Estimated by a model fitted to DFT

With estimated HSE06, we obtain for the Be_C-F_C complex in C [Fd-3m] an association energy for Be_C(-1) + F_C(+1) → Be_C–F_C(0) of 5.93 eV.
Calculations on Te on the O sublattice and a single Cu interstitial on neighbouring sites in A-type La2O3 with surrogate HSE06 (remark: shallow levels aren't counted) yield a depth of the +2/+1 level below the CBM of 3.39 eV.
Calculations on S on the Sb sublattice in the first coordination shell of N at a site normally held by Sb in zinc-blende GaSb [F-43m] with surrogate HSE06 yield a binding energy with pair and constituents neutral of 0.12 eV.
With estimated HSE06, we obtain for Si on Zr's site next to interstitial N in monoclinic ZrO2 an equilibrium binding energy at the conduction band's bottom of 0.26 eV.
Calculations on the Cr interstitial in charge state +1 in CdTe [F-43m] (zinc-blende) with ML-predicted r2SCAN yield an activation energy for migration of 0.5 eV.
With ML-predicted HSE06, we obtain for Al occupying one In site in the first coordination shell of Cd occupying one In site in cubic InP [F-43m] a neutral-state association energy of 0.01 eV.
With ML-estimated r2SCAN, we obtain for Ni on interstitial sites in charge state +3 in anatase TiO2 a migration enthalpy of 0.82 eV.
With ML-HSE06, we obtain for the In_Zn-Re_Zn complex in wurtzite ZnO (remark: shallow levels aren't counted) a transition level above valence band (+4/+3) of 0.7 eV.